Output of a DFT surrogate for possibly hypothetical materials (not simulated directly)

ML-DFT-r2SCAN run on As2Te4O13 in Ccce, orthorhombic finished: optical dielectric constant calculated with r2SCAN = 4.4
ML-RPBE run on AlRh14Sb in P4/mmm, tetragonal, (102)-oriented surface finished: hydrogen adsorption energy calculated with the RPBE functional = -0.5 eV